# Approximate values from a learned model for known or invented materials (not first-principles results)

At the ML-r²SCAN level, a-La₂₁Te₁₅.₈O₆₃.₂ (remark: a learned potential made the glass) shows a static dielectric constant of 18.7.

According to ML-r²SCAN+U and HSE06, FePtInO6 [P42nm] has an electronic permittivity of 13.8.

According to ML-RPBE, the (130) facet of Ca₉Zn₃Ni₁₃Pd intermetallic [Cmcm, orthorhombic] has an adsorption energy of CO by RPBE of -1.90 eV.

According to ML-r²SCAN+rVV10 with HSE06 band edges, a Bi₃Se₄(0001) (R3̄m)/AlInN₂(010) (Pmc2₁) [wurtzite (10-10)] stack (remark: this method failed a lab check) has an electron barrier of 0.99 eV.

According to ML-r²SCAN, amorphous Co50Fe39Nb11 (remark: a learned potential made the glass) has a formation energy of 0.08 eV/atom.

At the ML-r²SCAN+rVV10 level, the barium indium rhodium oxide Ba₃InRhO₆ [R3̄c, rhombohedral] shows an electron effective mass of 0.48 m_e.

At the ML-r²SCAN and r²SCAN+rVV10 level, As₄Mg₂Pa₂S₁₁Te₂ [P1̄, triclinic] shows an electronic permittivity of 7.74.

According to ML-r²SCAN, ErGa3 on Si(001) has an interface energy of 0.72 J/m².

At the ML-r²SCAN+rVV10 level, the calcium tin chloride Ca₃SnCl₈ [R3̄m, rhombohedral] shows a static dielectric constant of 9.0.

According to ML-r²SCAN, the Ti₃Pt–β-Ga₂O₃(010) interface has an interface energy of -2.09 J/m².

According to ML-r²SCAN, a-Si₂₄.₁Sr₄.₈Ta₂.₈Ti₂.₈O₆₅.₅ (remark: a learned potential made the glass) has an estimated gap with tail states of 3.45 eV.

According to ML-r²SCAN, one antimony and one magnesium atom with their lattice sites swapped in F₆Mg₃O₆Sb₄ [I4̄3m, cubic] (charge: 0) has an energy to exchange two nearby atoms of 2.52 eV.

At the ML-r²SCAN+rVV10 level, Ba₆Gd₂Mg₃Bi₈ intermetallic [Pmm2, orthorhombic] shows an estimated band gap of 0.20 eV.

According to ML-r²SCANh, gallium vanadate (GaVO₄) [I4₁/amd, tetragonal] (remark: without LO-TO splitting) has a highest zone-center phonon of 985 cm-1.

At the ML-r²SCAN level, the (130) facet of PPd₂RhTl₂ [Cmcm, orthorhombic] shows a surface energy of 0.68 J/m2.

At the ML-r²SCAN level, AsLa₂NaO₆ [P2/c, monoclinic] shows a shear modulus of 40.2 GPa.